Estimated by a model fitted to DFT

ML-HSE06 predicts that the (Mo_{Hf} + Sc_{Hf}) complex in o-HfO2 (Pca2_1) has a pair binding energy (Mo_{Hf} (q = -6) + Sc_{Hf} (q = -1) → (Mo_{Hf}–Sc_{Hf}) (q = -7), energy released on pairing) of -0.68 eV. surrogate HSE06 gives the (Co_{i} + Fe_{i}) complex in α-quartz GeO2 (P3_121) a pair binding energy (Co_{i} (q = -1) + Fe_{i} (q = 0) → (Co_{i}–Fe_{i}) (q = -1), energy released on pairing) of 0.57 eV. surrogate HSE06 predicts that the (Li_{i} + Li_{i}) complex in GaAs has a pair binding energy (neutral defects, energy released on pairing) of -0.12 eV. ML-estimated HSE06 predicts that B on Ga's site next to Ti on Ga's site in β-Ga2O3 (C2/m) has a pair binding energy (B_{Ga} (q = 0) + Ti_{Ga} (q = 0) → (B_{Ga}–Ti_{Ga}) (q = 0), energy released on pairing) of 0.14 eV. estimated HSE06 gives interstitial C next to interstitial Cu in diamond cubic Si (Fd-3m) a pair binding energy (Fermi energy at the valence band edge, energy released on pairing) of 0.48 eV. estimated HSE06 predicts that the (S_{Si} + H_{i}) complex in 4H-SiC (P6_3mc) has a pair binding energy (neutral defects, energy released on pairing) of 2.28 eV. ML-predicted HSE06 gives the (S_{O} + H_{i}) complex in monoclinic ZrO2 (P2_1/c) a pair binding energy (S_{O} (q = 0) + H_{i} (q = -1) → (S_{O}–H_{i}) (q = -1), energy released on pairing) of 0.28 eV. ML-predicted HSE06 gives the (As_{O} + F_{O}) complex in MgO a pair binding energy (neutral defects, energy released on pairing) of 4.18 eV. ML-HSE06 predicts that the (Na_{Ge} + Sb_{Ge}) complex in Ge has a pair binding energy (Na_{Ge} (q = -3) + Sb_{Ge} (q = +1) → (Na_{Ge}–Sb_{Ge}) (q = -2), energy released on pairing) of 1.08 eV. estimated HSE06 gives the (C_{Se} + P_{Se}) complex in 2H-WSe2 a pair binding energy (Fermi energy at mid-gap, energy released on pairing) of 0.13 eV. ML-predicted HSE06 gives the (In_{Al} + P_{O}) complex in sapphire (Al2O3) a pair binding energy (In_{Al} (q = 0) + P_{O} (q = 0) → (In_{Al}–P_{O}) (q = 0), energy released on pairing) of 0.34 eV. estimated HSE06 predicts that As on C's site next to Ga on C's site in C (Fd-3m) has a pair binding energy (neutral defects, energy released on pairing) of 3.94 eV.